Machine-learning estimates, not calculations

1. monoclinic HfO2 (P21/c), Cd on the Hf sublattice with substitutional As on the O site as its nearest neighbour: ML-predicted HSE06 binding energy (attraction positive) for As_O(+1) + Cd_Hf(-2) → As_O–Cd_Hf(-1) 1.32 eV
2. α-Al2O3, nearest-neighbour pair of the Be_Al substitutional defect and Be occupying one Al site: ML-predicted HSE06 (remark: shallow levels aren't counted) +1/0 thermodynamic level below the CBM 7.11 eV
3. SiC (P63mc), vacancy-mediated Ta diffusion, 4H, on Si's site, paired with a vacancy of Si, charge -1: ML-HSE06 kinetic barrier to long-range diffusion 4.64 eV
4. silicon, Pd at a site normally held by Si adjacent to one Ge atom in place of a host Si atom: ML-estimated HSE06 (remark: shallow levels aren't counted) 0/-1 thermodynamic level (from VBM) 0.94 eV